Output of a DFT surrogate for known or invented materials (not calculations):

* orthorhombic ordered In0.5Al0.5N in No. 33, Si_{N}: ML-r2SCAN with HSE06 band edges (remark: further charges may be stable) transition level above valence band (0/-1) 2.15 eV
* GaN channel with an a-Al0.9Dy0.1O1.5 dielectric: ML-r2SCAN with hybrid band edges (remark: a learned potential made the glass; this method failed a lab check; 4f levels left out) electron barrier 2.45 eV
* amorphous SiO2-TiO2-HfO2 (30 mol% TiO2 and 7 mol% HfO2, balance SiO2): ML-r²SCAN (remark: a learned potential made the glass) static dielectric constant 7.10
* Tl6TeO12 in R-3: ML-HSE predicted band gap 0.57 eV